At the ML-r²SCAN+rVV10 level, the neutral V_{S} defect in monoclinic K3Li21Si8S8 [C2/m] (under sulfur-rich conditions) shows an E_f of 5.19 eV.

According to ML-DFT (r2SCAN), the neutral V_{N} defect in monoclinic calcium titanium nitride (Ca5Ti2N6) [C2/c] (under nitrogen-rich conditions) has an E_f of 3.57 eV.